Estimates for ideal, clean interfaces

formula & method & work of separation [J/m²] \\
\hline
I4/mcm TiSb2(112) on Cmce CoGe2(110) & ML-r²SCAN+rVV10 & 2.14 \\
film of orthorhombic strontium zirconate (001) on cubic zinc selenide (110) & ML-r²SCAN+rVV10 & 1.04 \\
film of tetragonal magnesium fluoride (100) on cubic tin telluride (111) & ML-r²SCAN+rVV10 & 0.24 \\
film of orthorhombic barium magnesium fluoride (010) on cubic strontium sulfide (100) & ML-r²SCAN+rVV10 & 0.78 \\